## triclinic GaCuIrPd (P1)
ML-r2SCAN meta-GGA results
product of resistivity and electron mean free path along the most favourable axis: 10.0 ×10⁻¹⁶ Ω m²

## orthorhombic Mn3Co (Imma)
ML-r2SCAN meta-GGA results
minimum reflectance of the dip: 49.6 %

## monoclinic AuCu2Ba (P21/m)
ML-r2SCAN meta-GGA results
spectral extent of optical hyperbolicity: 0.000 eV

## monoclinic BaMgB2O5 (C2)
ML-r2SCAN shifted to the HSE06 gap results
589 nm absorption coefficient due to k-conserving transitions: 0.0 per μm